Approximate values from a learned model for real and hypothetical materials (not calculations):

With ML-r2SCAN, we obtain for AgAu3Zn2 (P63/mmc) an average imaginary part of the interband relative permittivity (800–2500 nm) of 36.1.

With ML-r²SCAN+rVV10 and r²SCAN, we obtain for ZrGaS6 (Pm) a highest electromechanical coupling k² in the thickness-shear mode of 0.3 %.

With ML-r2SCAN, we obtain for Ba2YZn2 (P-421m) a lowest Drude plasma frequency of 1.32 eV.

With ML-r2SCAN, we obtain for WPtSrO6 (#149) a cohesive energy E_c including the spin-orbit interaction of 5.57 eV/atom.